Cu2LiSbSe6Th (C2, No. 5) by ML-HSE06+D3 -> estimated band-gap energy 1.0 eV
Hg2CaTeS2 (Cmc21), Al on Ca's site by ML-HSE06 (remark: further charges may be stable) -> E(0/+1) - E_VBM 1.4 eV
Ag(001) on CaWO4(001) (scheelite structure) by ML-r2SCAN+rVV10 with HSE06 band edges -> electron barrier height 1.0 eV
a-Al2O3 with a Ga3Sb overlayer by ML-r2SCAN (remark: a learned potential made the glass; this method failed a lab check) -> gate electrode EWF 4.1 eV
monolayer PtTe2 on 1T-TaS2 by ML-r2SCAN+rVV10 with HSE06 band edges (remark: this method failed a lab check) -> electron barrier height 0.8 eV
Sc3YO6 (Ia-3), Sc migration by the vacancy mechanism, charge: 3, path: the easiest by ML-HSE06 on a learned potential's paths -> migration energy 2.2 eV
Zn0.25Cd0.75Se/Zn0.1875Cd0.5Mg0.3125S0.4375Se0.5625 on Zn0.125Cd0.875Se(001) by ML-HSE06 with spin–orbit coupling (remark: this method failed a lab check) -> E_v(Zn0.25Cd0.75Se) - E_v(Zn0.1875Cd0.5Mg0.3125S0.4375Se0.5625) 0.3 eV
a-GeTeS (atomic ratio Ge:Te:S = 8:43:49) by ML-r2SCAN+rVV10 (remark: a learned potential made the glass) -> modulus of elasticity in tension 17 GPa